# Surrogate-model predictions for known or invented materials (not simulated directly)

Calculations on Fm-3m PbTe(100) on R-3m B6As(0001) with ML-r2SCAN+rVV10 with HSE06 band edges yield a barrier height for holes going from PbTe to B6As of 1.36 eV.

Calculations on half-Heusler TmNiSb(110)/rhombohedral LiRhO2(0001) with ML-r2SCAN+rVV10 with HSE06 band edges (remark: 4f levels left out) yield a barrier height for holes going from TmNiSb to LiRhO2 of 2.36 eV.

With ML-r2SCAN+rVV10 with HSE06 band edges, we obtain for cation-ordered rock-salt Li3NbO4(100)/orthorhombic BaTiO3(100) a barrier height for holes going from Li3NbO4 to BaTiO3 of -0.37 eV.

With ML-r2SCAN+rVV10 with HSE06 band edges, we obtain for R-3m Bi2Se3(0001) on Pm-3m LaAlO3(100) a barrier height for holes going from Bi2Se3 to LaAlO3 of 0.91 eV.

Calculations on rock-salt KF(100)/orthorhombic GeS(100), coincidence cell 2 with ML-r2SCAN+rVV10 with HSE06 band edges yield a barrier height for holes going from KF to GeS of -3.19 eV.

With ML-r2SCAN+rVV10 with HSE06 band edges, we obtain for R-3m Sb2Te3(0001) on P-3m1 La2O3(0001) a barrier height for holes going from Sb2Te3 to La2O3 of 1.54 eV.

With ML-r2SCAN+rVV10 with HSE06 band edges, we obtain for R-3 CaMgC2O6(10-11) on P63/mmc CuGaO2(11-20) a barrier height for holes going from CaMgC2O6 to CuGaO2 of -2.69 eV.

Calculations on orthorhombic LaScO3(100)/InSe(0001) [P63/mmc], coincidence cell 2 with ML-r2SCAN+rVV10 with HSE06 band edges yield a barrier height for holes going from LaScO3 to InSe of -1.15 eV.

Calculations on P63/mmc MoSe2(0001) on Pnma LaYO3(100) with ML-r2SCAN+rVV10 with HSE06 band edges yield a barrier height for holes going from MoSe2 to LaYO3 of 1.17 eV.

Calculations on P4/nmm WO3(001) on P3221 SiO2(10-11), fit 2 with ML-r2SCAN+rVV10 with HSE06 band edges yield a barrier height for holes going from WO3 to SiO2 of 0.63 eV.

Calculations on cubic BP(111)B/monoclinic CuNbO3(110) with ML-r2SCAN+rVV10 with HSE06 band edges yield a barrier height for holes going from BP to CuNbO3 of 1.01 eV.

With ML-r2SCAN+rVV10 with HSE06 band edges, we obtain for tetragonal InGaSb2(001) [zincblende (100)]/cubic CsH(100) a barrier height for holes going from InGaSb2 to CsH of 2.13 eV.

Calculations on orthorhombic Ca2SnO4(111)/cubic Si(100) with ML-r2SCAN+rVV10 with HSE06 band edges yield a barrier height for holes going from Ca2SnO4 to Si of -3.22 eV.

With ML-r2SCAN+rVV10 with HSE06 band edges, we obtain for R-3m Ca2PI(10-14) on Pm-3m SrTiO3(100), fit 3 a barrier height for holes going from Ca2PI to SrTiO3 of 2.75 eV.

With ML-r2SCAN+rVV10 with HSE06 band edges, we obtain for Pnma SnS(100) on P21/m V2O5(001) a barrier height for holes going from SnS to V2O5 of 2.23 eV.

Calculations on cubic K2SnCl6(100)/cubic SrTe(100) with ML-r2SCAN+rVV10 with HSE06 band edges yield a barrier height for holes going from K2SnCl6 to SrTe of -3.29 eV.

With ML-r2SCAN+rVV10 with HSE06 band edges, we obtain for trigonal MgI2(0001)/orthorhombic Gd3NbO7(100) (remark: 4f levels left out) a barrier height for holes going from MgI2 to Gd3NbO7 of -1.01 eV.

With ML-r2SCAN+rVV10 with HSE06 band edges, we obtain for Fm-3m Cs2TeBr6(111) on I4/mmm Bi2O2Se(112) a barrier height for holes going from Cs2TeBr6 to Bi2O2Se of -1.23 eV.

With ML-r2SCAN+rVV10 with HSE06 band edges, we obtain for C2/m As2Te3(100) on Fm-3m LiCl(100) a barrier height for holes going from As2Te3 to LiCl of 3.07 eV.

Calculations on rhombohedral MgTiO3(0001)/trigonal Rb2PtC2(10-10) with ML-r2SCAN+rVV10 with HSE06 band edges yield a barrier height for holes going from MgTiO3 to Rb2PtC2 of -3.51 eV.

Calculations on trigonal MgBe2N2(0001)/rhombohedral CaCO3(0001) with ML-r2SCAN+rVV10 with HSE06 band edges yield a barrier height for holes going from MgBe2N2 to CaCO3 of 2.62 eV.

Calculations on orthorhombic Si2N2O(010)/hexagonal ZnO(0001)A with ML-r2SCAN+rVV10 with HSE06 band edges yield a barrier height for holes going from Si2N2O to ZnO of 0.20 eV.

Calculations on R-3m RbSmO2(0001) on Fm-3m MgO(100) with ML-r2SCAN+rVV10 with HSE06 band edges (remark: 4f levels left out) yield a barrier height for holes going from RbSmO2 to MgO of 4.09 eV.

Calculations on cubic Ca3BiN(110)/half-Heusler DyNiSb(100) with ML-r2SCAN+rVV10 with HSE06 band edges (remark: 4f levels left out) yield a barrier height for holes going from Ca3BiN to DyNiSb of 0.11 eV.

Calculations on cubic RuSi(110)/post-perovskite CaPtO3(010) with ML-r2SCAN+rVV10 with HSE06 band edges yield a barrier height for holes going from RuSi to CaPtO3 of 1.82 eV.

Calculations on R-3m LiCoO2(10-14) on C2/c V2Se9(110) with ML-r2SCAN+rVV10 with HSE06 band edges yield a barrier height for holes going from LiCoO2 to V2Se9 of -1.09 eV.

Calculations on orthorhombic InBr(110)/cubic GaP(100) with ML-r2SCAN+rVV10 with HSE06 band edges yield a barrier height for holes going from InBr to GaP of 0.23 eV.

With ML-r2SCAN+rVV10 with HSE06 band edges, we obtain for cubic RuSi(110)/hexagonal Ba4Ta2O9(10-10) a barrier height for holes going from RuSi to Ba4Ta2O9 of 2.42 eV.

Calculations on trigonal SrMg2Sb2(10-11)/rhombohedral B6As(10-11) with ML-r2SCAN+rVV10 with HSE06 band edges yield a barrier height for holes going from SrMg2Sb2 to B6As of 1.29 eV.

Calculations on tetragonal SnO2(100)/rhombohedral InGaZnO4(11-20) with ML-r2SCAN+rVV10 with HSE06 band edges yield a barrier height for holes going from SnO2 to InGaZnO4 of -0.91 eV.

With ML-r2SCAN+rVV10 with HSE06 band edges, we obtain for rhombohedral RbPrSe2(10-14)/cubic GaAs(110) (remark: 4f levels left out) a barrier height for holes going from RbPrSe2 to GaAs of -0.73 eV.

Calculations on orthorhombic Zn2SnO4(001) [spinel (100)]/cubic GaAs(110) with ML-r2SCAN+rVV10 with HSE06 band edges yield a barrier height for holes going from Zn2SnO4 to GaAs of -2.31 eV.